# Machine-learning estimates for materials that may not exist

We ran ML-r2SCAN+rVV10 on cubic Ac2Zn12Cd3Te18 in P23, #195 (temperature: 300) and found that its directionally averaged lattice thermal conductivity κl at 300 K for a monoisotopic composition (Peierls–Boltzmann equation, r2SCAN) is 1.6 W m⁻¹ K⁻¹.

When orthorhombic CsKRbVF6 in Pna21, #33 (at T = 300 K) is calculated with ML-r2SCAN+U, the isotopically pure κph is 0.8 W m⁻¹ K⁻¹.

We ran ML-r2SCAN+U on tetragonal Fr2MoOCl5 in I4mm, #107 (at T = 300 K) and found that its isotopically pure κph is 0.6 W m⁻¹ K⁻¹.

When orthorhombic MoB2O6 in Pbcm, #57 (at T = 300 K) is calculated with ML-r²SCAN, the isotopically pure κph is 4 W m⁻¹ K⁻¹.

When monoclinic ScSb3Te6 in C2/c, #15 (at T = 300 K) is calculated with ML-r2SCAN+rVV10, the isotopically pure κph is 1.0 W m⁻¹ K⁻¹.

We ran ML-r²SCAN on monoclinic Lu2Si2O7 (lutetium disilicate) in P21/m, #11 (at T = 300 K) and found that its isotopically pure κph is 8 W m⁻¹ K⁻¹.

When orthorhombic InGa2As3 in Cmc21, #36 (temperature: 300) is calculated with ML-r2SCAN+rVV10, the directionally averaged lattice thermal conductivity κl at 300 K for a monoisotopic composition (Peierls–Boltzmann equation, r2SCAN) is 19 W m⁻¹ K⁻¹.

When Nb2S9 in P-1 (at 300 K) is calculated with ML-r2SCAN+rVV10, the isotopically pure κph is 2.6 W m⁻¹ K⁻¹.

When monoclinic Zn3O2F2 in P21/c, #14 (at T = 300 K) is calculated with ML-r²SCAN, the isotopically pure κph is 3 W m⁻¹ K⁻¹.

We ran ML-r²SCAN on tetragonal CaCu2O4 in I41/a, #88 (at T = 300 K) and found that its isotopically pure κph is 17 W m⁻¹ K⁻¹.

We ran ML-r²SCAN on tetragonal Gd2O2Te (gadolinium oxytelluride) in I4/mmm, #139 (at T = 300 K) and found that its isotopically pure κph is 6 W m⁻¹ K⁻¹.

When orthorhombic Nd2NI3 in Pnn2, #34 (temperature: 300) is calculated with ML-r²SCAN, the directionally averaged lattice thermal conductivity κl at 300 K for a monoisotopic composition (Peierls–Boltzmann equation, r2SCAN) is 0.9 W m⁻¹ K⁻¹.

When monoclinic Zn2Ga3Cu3Ge4S12 in P2, #3 (temperature: 300) is calculated with ML-r2SCAN+rVV10, the directionally averaged lattice thermal conductivity κl at 300 K for a monoisotopic composition (Peierls–Boltzmann equation, r2SCAN) is 6 W m⁻¹ K⁻¹.

We ran ML-r²SCAN on orthorhombic NaAcTi2O6 in Imm2, #44 and found that its directionally averaged lattice thermal conductivity κl at 300 K for a monoisotopic composition (Peierls–Boltzmann equation, r2SCAN) is 3.2 W m⁻¹ K⁻¹.

When rhombohedral Ca6Ni5S15 in R32, #155 (at T = 300 K) is calculated with ML-r2SCAN+U, the isotopically pure κph is 1.0 W m⁻¹ K⁻¹.

We ran ML-r²SCAN on RbAgF4 in I4/mcm (at 300 K) and found that its isotopically pure κph is 0.9 W m⁻¹ K⁻¹.

We ran ML-r2SCAN+U on tetragonal InCrGeO6 in P42nm, #102 (at T = 300 K) and found that its isotopically pure κph is 8 W m⁻¹ K⁻¹.

We ran ML-r²SCAN on orthorhombic MgBe2Se3 in Cmc21, #36 (at T = 300 K) and found that its isotopically pure κph is 23 W m⁻¹ K⁻¹.

We ran ML-r²SCAN on rhombohedral Li6WO6 in R-3, #148 (at T = 300 K) and found that its isotopically pure κph is 4 W m⁻¹ K⁻¹.

We ran ML-r2SCAN+rVV10 on triclinic CsNaZn4SnP4 in P1, #1 and found that its directionally averaged lattice thermal conductivity κl at 300 K for a monoisotopic composition (Peierls–Boltzmann equation, r2SCAN) is 1.7 W m⁻¹ K⁻¹.

We ran ML-r²SCAN on monoclinic Ba3Sr2Si2N6 in C2/c, #15 (at T = 300 K) and found that its isotopically pure κph is 2.1 W m⁻¹ K⁻¹.

When monoclinic Fe2O2(MoO3) in P21/c, #14 (at T = 300 K) is calculated with ML-r2SCAN+U, the isotopically pure κph is 3 W m⁻¹ K⁻¹.

We ran ML-r2SCAN+D4 on monoclinic ScAsS3 in P21/m, #11 and found that its directionally averaged lattice thermal conductivity κl at 300 K for a monoisotopic composition (Peierls–Boltzmann equation, r2SCAN) is 5 W m⁻¹ K⁻¹.

When triclinic Be31PdO32 in P1, #1 (at T = 300 K) is calculated with ML-r²SCAN, the isotopically pure κph is 49 W m⁻¹ K⁻¹.

When triclinic Ba4TiN4 in P-1, #2 is calculated with ML-r2SCAN+rVV10, the directionally averaged lattice thermal conductivity κl at 300 K for a monoisotopic composition (Peierls–Boltzmann equation, r2SCAN) is 1.1 W m⁻¹ K⁻¹.

We ran ML-r2SCAN+rVV10 on rhombohedral K4PtAs2 in R-3m, #166 (temperature: 300) and found that its directionally averaged lattice thermal conductivity κl at 300 K for a monoisotopic composition (Peierls–Boltzmann equation, r2SCAN) is 1.2 W m⁻¹ K⁻¹.

We ran ML-r²SCAN on monoclinic LuZnTePO3 in C2/m, #12 (at T = 300 K) and found that its isotopically pure κph is 2.7 W m⁻¹ K⁻¹.

We ran ML-r2SCAN+rVV10 on SmYSb6Te12 in P21 (at 300 K) and found that its isotopically pure κph is 0.7 W m⁻¹ K⁻¹.

We ran ML-r²SCAN on monoclinic C13H14BrNO3 in C2, #5 (at T = 300 K) and found that its isotopically pure κph is 1.3 W m⁻¹ K⁻¹.

We ran ML-r²SCAN on monoclinic YAl3S6 in P21/m, #11 and found that its directionally averaged lattice thermal conductivity κl at 300 K for a monoisotopic composition (Peierls–Boltzmann equation, r2SCAN) is 2.9 W m⁻¹ K⁻¹.

When orthorhombic LuYAl2O6 in Pmc21, #26 (at T = 300 K) is calculated with ML-r²SCAN, the isotopically pure κph is 9 W m⁻¹ K⁻¹.

When triclinic C13H17NO2Se in P-1, #2 (at T = 300 K) is calculated with ML-r²SCAN, the isotopically pure κph is 1.3 W m⁻¹ K⁻¹.